{"formula": "MnCoSi", "sg": "Pnma", "case": "Co and Mn on each other's sites, charge: 0", "xc": "ML-r²SCAN", "formation energy of a pair of neighbouring anti-site defects [eV]": 1.5}
{"formula": "RbH2PO4·H2O", "sg": "P21/c, no. 14", "case": "P–Rb exchange defect, charge: 0", "xc": "ML-r²SCAN", "formation energy of a pair of neighbouring anti-site defects [eV]": 6.1}